Machine-learning estimates

Calculations on non-crystalline Zn<sub>0.52</sub>Sn<sub>0.18</sub>Hf<sub>0.17</sub>In<sub>0.13</sub>O<sub>1.415</sub> with ML-r²SCAN+rVV10 (remark: a learned potential made the glass) yield a Young's modulus of 113 GPa.